ML-r2SCAN with HSE06 band edges gives a calcium interstitial in CaZn₇O₈ (P3m1) (remark: further charges may be stable) a (+1/0) defect level above the top of the valence band of 2.7 eV.
ML-hybrid DFT (HSE06) predicts that substitutional titanium on the aluminum site in langasite-type Ca₃Al₃NbSi₂O₁₄ (remark: further charges may be stable) has a (+1/0) defect level above the top of the valence band of 4.4 eV.
ML-r2SCAN+rVV10 with HSE06 band edges gives substitutional magnesium on the copper site in CuSbSe₂ (Pnma) (remark: further charges may be stable) a (+1/0) defect level above the top of the valence band of 1.2 eV.
ML-r2SCAN with HSE06 band edges predicts that Si on Se's site in Ta2Pt3Se8 (Pbam) (remark: further charges may be stable) has a (+1/0) defect level above the top of the valence band of 0.4 eV.